# ML estimates for materials that may not exist

Calculations on orthorhombic CoKSbO4 in Imma with ML-r2SCAN+U yield an energy of the next same-spin conduction band above the lowest conduction band of 1.26 eV.

Calculations on LiAlCr2V2O8 in C2221 with ML-r2SCAN+U yield an energy of the next same-spin conduction band above the lowest conduction band of 0.01 eV.

With ML-DFT-r2SCAN, we obtain for NdGd5As2O14 in Ccce an energy of the next same-spin conduction band above the lowest conduction band of 0.29 eV.

With ML-r2SCAN+U, we obtain for trigonal NiBa3Ge2O8 in P-3m1 an energy of the next same-spin conduction band above the lowest conduction band of 0.03 eV.

Calculations on tetragonal CoSr2Si2O7 in P-421m with ML-DFT-r2SCAN yield an energy of the next same-spin conduction band above the lowest conduction band of 0.43 eV.

Calculations on rhombohedral Sr6InCrB6O18 in R-3 with ML-r2SCAN+U yield an energy of the next same-spin conduction band above the lowest conduction band of 0.01 eV.

With ML-r2SCAN+U, we obtain for Sn4Mo4Cl5F15 in P-1 an energy of the next same-spin conduction band above the lowest conduction band of 0.06 eV.

Calculations on tetragonal Ir2CuTi2MgF22 in I4/mcm with ML-DFT-r2SCAN yield an energy of the next same-spin conduction band above the lowest conduction band of 0.02 eV.

Calculations on orthorhombic AlMn2O4 in Pnma with ML-r2SCAN+U yield an energy of the next same-spin conduction band above the lowest conduction band of 0.09 eV.

With ML-r2SCAN+U, we obtain for monoclinic Mn2ZnCs2O6 in C2/m an energy of the next same-spin conduction band above the lowest conduction band of 0.11 eV.

With ML-r2SCAN+U, we obtain for cubic NiCdTl2F6 in Fm-3m an energy of the next same-spin conduction band above the lowest conduction band of 0.40 eV.

With ML-r2SCAN+U, we obtain for trigonal MnBPO6H2 in P3121 an energy of the next same-spin conduction band above the lowest conduction band of 0.58 eV.